# Machine-learning estimates

[ML-BEEF-vdW, on RPBE's structures] ThTl3RuRh5 in Pmmn, (001) surface: H adsorption energy (BEEF-vdW) = -0.28 eV
[ML-HSE06 + SOC] Si0.375Ge0.625–In0.25Ga0.75As heterointerface on a (110) Ge substrate (remark: this method failed a lab check): valence band step from In0.25Ga0.75As to Si0.375Ge0.625 = 0.19 eV
[ML-r²SCAN] SnHfO3 in R3m, No. 160, (01-15) surface: IP = 5.18 eV
[ML-r2SCAN+rVV10 with HSE06 band edges] ScGaAg2Te4 in Cmcm, No. 63, scandium-on-gallium antisite defect (Sc(Ga)), in the growth that favours it most (remark: further charges may be stable): defect formation energy at mid-gap = 0.84 eV
[ML-r²SCAN] PdIr3Ca2Si4 in P-4m2, No. 115: estimated band gap = 0.00 eV
[ML-DD-RSH-CAM] SnK2P2O7 in P21/c, No. 14, phosphorus-on-potassium antisite defect (P(K)) (remark: further charges may be stable): (0/+1) charge transition level above the VBM = 3.98 eV
[ML-r²SCAN] PtZn2 in P6/mmm, No. 191, (20-21) surface: work function = 4.52 eV
[ML-r2SCAN+rVV10 with HSE06 band edges] Bi2Te3 in R-3m, No. 166, tellurium-site carbon (C(Te)), in the growth that favours it most (remark: further charges may be stable): defect formation energy at mid-gap = 4.02 eV
[ML-r²SCAN] Al2Ga4Mg3 in C2/m, No. 12: ΔEf = -0.09 eV per atom
[ML-r²SCAN] Sb5Al3 in P4/mmm, No. 123: K0 = 49.4 GPa
[ML-HSE06 on a learned potential's paths] PtNiDy2O6 in P1, No. 1, migration of the platinum vacancy, ion charge: 1, path: the easiest: barrier height for migration = 2.82 eV
[ML-r²SCAN] TaNiCa2O6 in I4/m, No. 87: estimated band gap = 0.10 eV